A fitted model's guesses for materials that may not exist:

K6Sr2Nb4C3O21 (Pnna) was studied in ML-r²SCAN, where its average electron effective mass equals 2.16 m_e.
Within ML-r2SCANh, GaTi4Ge2SbO16 (Pmma) (remark: without LO-TO splitting) is found to have a highest-frequency Γ mode without LO–TO splitting of 856 1/cm.
Antisite Al on the Nb sublattice (Al_Nb) in AlNbO₃ (P-6m2, #187) was studied in ML-r2SCAN with HSE06 band edges (remark: further charges may be stable), where its (+1/0) charge transition level above the VBM equals 0.44 eV.
LiScSe₂ (Cmc2₁, #36) was studied in ML-GW (G₀W₀@r2SCAN), where its estimated band gap E_g equals 2.66 eV.
Sn-site Sb (Sb_Sn) in ordered Sn₀.₈₇₅Ge₀.₁₂₅O₂ (Immm, #71) was studied in ML-HSE (remark: further charges may be stable), where its (+1/0) charge transition level above the VBM equals 2.88 eV.
Within ML-HSE, gadolinium oxysulfide (P-3m1, #164) is found to have an ε_inf of 4.67.
Within an ML model of a learned potential, melt-quenched amorphous Si₁₁As₃₀Te₄₈Se₁₁ (at.%) is found to have a density ρ of 4.79 g/cm^3.
tetragonal Mo₃B₂(100) deposited on cubic InP(100), coincidence cell 2 was studied in ML-r2SCAN+rVV10 (remark: this method failed a lab check), where its work of separation W_sep equals 3.60 J m-2.
Within ML-r²SCAN, the (001) facet of Sb₄PtGe₃ (Pmm2, #25) is found to have a ΔE_F* (r2SCAN) of -0.44 eV.
Within ML-r2SCAN+rVV10, a neutral Se vacancy (Vac_Se) in V₂CdSnTe₃Se (Cm, #8) (μ_Se at the Se-rich limit) is found to have an E_f of 3.42 eV.
a Pt₃Ir/amorphous HfSiO₄ stack was studied in ML-r²SCAN (remark: a learned potential made the glass), where its unrelaxed interfacial separation energy per unit area equals 0.75 J m-2.
CsRbAg₂Hg₂F₁₂ (P3m1, #156) was studied in ML-r²SCAN, where its average electron effective mass equals 4.5 m_e.
Within ML-HSE, La on Sr's site in Sr7Zr(BO3)6 (R-3) (remark: further charges may be stable) is found to have a (+1/0) charge transition level above the VBM of 4.76 eV.
Within ML-r²SCAN, RbSm(CO₃)₂ (C2/c, #15) is found to have a ΔH_f of -2.29 eV atom⁻¹.
Within ML-r2SCAN+rVV10, melt-quenched amorphous B₀.₆₃Si₀.₃₇O₁.₄₂N₀.₁₈ (remark: a learned potential made the glass) is found to have a density ρ of 2.05 g/cm^3.
Within ML-r2SCAN+rVV10 with HSE06 band edges, monolayer GeS on Ni(100) (remark: this method failed a lab check) is found to have an electron Schottky barrier of 0.88 eV.
Y₈I₃Se₄S (R-3m, #166) was studied in ML-r²SCAN, where its ΔH_f equals -1.73 eV atom⁻¹.
TaTi₁₂NbV₆O₄₄ (P1, #1) was studied in ML-r2SCAN+U, where its m_h* equals 7.4 m_e.
Within ML-r2SCAN+rVV10 with HSE06 band edges, cubic KBr(100)/trigonal CaCd₂Sb₂(10-11) is found to have a valence-band edge of KBr above that of CaCd₂Sb₂ of -3.83 eV.
Within ML-r²SCAN, a Ca₃Rh/amorphous Al₂O₃ stack (remark: a learned potential made the glass; this method failed a lab check) is found to have an effective work function of 3.29 eV.
Ag₂BiO₄ (I4₁/a, #88) was studied in ML-GGA-PBEsol, where its room-temperature resistivity equals 69 micro-ohm cm.
Within ML-r²SCAN, LiHf3GaC4 (R3m) is found to have a room-temperature resistivity of 49 micro-ohm cm.
Within ML-r²SCAN, a-Zr₇₃Ti₁₃Si₁₄ (at.%) (remark: a learned potential made the glass) is found to have a density ρ of 6.05 g/cm^3.
MgBe₂ZnSe₄ (I-4, #82) was studied in ML-HSE, where its estimated band gap E_g equals 3.61 eV.